Estimated by a model fitted to DFT

surrogate HSE06 run on cubic diamond (carbon), defect pair of a substitutional Si impurity and a substitutional Sn impurity (remark: shallow levels aren't counted) finished: donor level (1+/0) above Ev = 1.18 eV
surrogate HSE06 run on 2H-moly disulfide, defect pair of a B atom occupying a Mo lattice site and the H interstitial (remark: shallow levels aren't counted) finished: acceptor ionization energy (0/1−) = 0.15 eV
ML-predicted HSE06 run on corundum (aluminum(III) oxide), defect pair of a Sn atom occupying an Al lattice site and an Al vacancy (remark: shallow levels aren't counted) finished: donor level (1+/0) above Ev = 1.12 eV
ML-predicted HSE06 run on CuAu-I ordered In0.5Ga0.5As in P-4m2, no. 115, gallium–indium divacancy, long-range-ordered alloy (remark: shallow levels aren't counted) finished: acceptor ionization energy (0/1−) = 0.17 eV